Provenance: each value below was estimated by a machine-learned model emulating the named method, and none was calculated or measured. Some random noise has been added.

The E_bind for neutral defects (positive = bound) that estimated HSE06 hybrid DFT assigns to a defect pair of a substitutional selenium impurity at the carbon site and a substitutional bromine impurity at the carbon site (SeC–BrC) in zinc-blende silicon carbide is -0.2 eV.
The binding energy (positive if they attract) (between neutral defects) for S at the O position paired with As at the O position in rock-salt MgO, according to estimated HSE06 hybrid DFT, is 0.1 eV.
The estimated HSE06 hybrid DFT result for the association energy for neutral pair from neutral constituents (isolated defects minus complex) of the tungsten-germanium pair (W_i–Ge_Zn) in InGaZnO4 (IGZO) (P2/m, an ordered alloy) is about -0.5 eV.
The estimated HSE06 hybrid DFT prediction for the E$_{bind}$ for neutral defects (positive if bound) of $\mathrm{S_{O}}$-$\mathrm{Ca_{Zr}}$ in ZrSiO$_{4}$ (I4$_{1}$/amd, no. 141) is 1.0 eV.
The complex binding energy (neutral pair from neutral constituents, positive means attraction) obtained with estimated HSE06 hybrid DFT for the Cu–W complex (Cuᵢ–Wᵢ) in cubic Sc₂O₃ is 0.2 eV.
The estimated HSE06 hybrid DFT data give the pairing energy (> 0 is attractive) for neutral pair from neutral constituents for C_i–B_i in AlAs as 3.9 eV.
Density functional theory with estimated HSE06 hybrid DFT puts the binding energy E_b (neutral defects, positive means attraction) for a phosphorus monovacancy paired with indium-site titanium in zincblende InP at 0.7 eV.
For a system consisting of interstitial Al next to interstitial Pd in zinc-blende ZnS (F-43m), the estimated HSE06 hybrid DFT association energy for neutral defects (positive if bound) is 1.7 eV.
The estimated HSE06 hybrid DFT data give the complex binding energy (energy released on pairing) for neutral defects for the platinum–vacancy complex (Pt_i–V_O) in monoclinic zirconia as 2.9 eV.
